# Surrogate-model predictions for known or invented materials

Rb4Ta2Ag2As4S11 (Cc), temp. 300 K by ML-r2SCAN+rVV10 → κ_L (isotopically pure) 0.3 W m⁻¹ K⁻¹